Estimates, from a fitted model

ML-estimated static permittivity
DyTiPO6 is 15.6
Li2CaP4O12 is 6.6
Na2Ni2O3 is 9.0
PbSn0.44Ti0.56O3 is 760
MgAlSiO4(OH) is 7.2
Ga2Pb2O7 is 17.6
CaGeSSe2 is 10.8
La3SmCoSb2O8 is 19.6
AgBiO2 is 18.5
Si(SeO3)2 is 6.9
NaNbMgO4 is 11.3
CaZn2B2O6 [#19] is 8.6
Sr4Y2B4O13 is 10.6
Zn2SmNbLa0.0018Ce0.0162O6.04 is 23.5
Sb5Cl9 [R-3c] is 17.2
Pr2CoNiO6 is 20.7